Estimated by a model fitted to DFT

ZnTe (space group F-43m), 0 state of the interstitial Pt atom, zinc-blende
functional: ML-HSE06
diffusion barrier: 0.64 eV

h-BN (space group P63/mmc), 1NN complex of O on the N sublattice with substitutional As on the N site
functional: ML-predicted HSE06
remark: shallow levels aren't counted
thermodynamic +1/0 level above the valence band: 4.04 eV

α-quartz GeO2 (space group P3121), nearest-neighbour configuration of Cu occupying one Ge site and C on the O sublattice
functional: estimated HSE06
complex binding energy, C_O(0) + Cu_Ge(-1) → C_O–Cu_Ge(-1): 3.33 eV

beta-Si3N4 (space group P63/m), Ge substituting for Si paired with Te substituting for N
functional: ML-estimated HSE06
remark: shallow levels aren't counted
+2/+1 charge-state transition energy above the VBM: 0.38 eV

wurtzite AlN (space group P63mc), Cl_N-Fe_i complex
functional: ML-HSE06
fixed-charge binding energy (q = +1): 0.49 eV

zinc-blende InP, nearest-neighbour configuration of one C atom in place of a host P atom and a single Ga atom replacing P
functional: ML-estimated HSE06
pair binding energy (C_P(-1) + Ga_P(+4) → C_P–Ga_P(+3)): 1.45 eV

In2O3, W_i(+3), bixbyite
functional: ML-predicted r2SCAN
rate-limiting migration barrier: 1.66 eV

monoclinic HfO2, Sr occupying one Hf site as a nearest neighbour of a single Mn interstitial
functional: ML-predicted HSE06
remark: shallow levels aren't counted
thermodynamic +3/+2 level above the valence band: 0.97 eV

monoclinic ZrO2 (space group P21/c), As_Zr-Ga_Zr pair
functional: ML-predicted HSE06
binding energy (positive if they attract) (As_Zr(+1) + Ga_Zr(+1) → As_Zr–Ga_Zr(+2)): 0.44 eV

bulk 2H-WS2, Se at a S site next to a Cr_i interstitial
functional: ML-predicted HSE06
neutral binding energy: 0.03 eV

sapphire (Al2O3), complex of F on the O site and a Ni atom at an interstitial site
functional: estimated HSE06
energy released by the reaction F_O(-1) + Ni_i(0) → F_O–Ni_i(-1): 1.54 eV

diamond-cubic Ge (space group Fd-3m), one As atom in place of a host Ge atom and O on the Ge sublattice side by side
functional: ML-estimated HSE06
pair binding energy at total charge -1: 1.42 eV